Machine-learning estimates for real and hypothetical materials

Compound; Symmetry; System; Functional; ΔEf [eV]
La6S23P; Cccm; neutral P vacancy, P-rich; ML-r2SCAN meta-GGA; 3.1
Ba2CaSnS4; P21; neutral Sn vacancy, Sn-rich; ML-r2SCAN+rVV10; 1.9
YHfN2; R-3m; neutral nitrogen vacancy, N-rich conditions; ML-r2SCAN meta-GGA; 4.4
CaV6O12; P4/n; neutral oxygen vacancy, O-rich conditions; ML-r2SCAN meta-GGA; 4.4
Sr5Ca2; C2/m; neutral Ca vacancy, Ca-rich; ML-r2SCAN meta-GGA; 0.8
NiGeTe2; P-1; neutral germanium vacancy, Ge-rich conditions; ML-r2SCAN+rVV10; 0.9
Er2MoO6; C2/c; neutral oxygen vacancy, O-rich conditions; ML-r2SCAN meta-GGA; 4.2
Zr4In3; P6/mmm; neutral zirconium vacancy, Zr-rich conditions; ML-r2SCAN meta-GGA; 2.1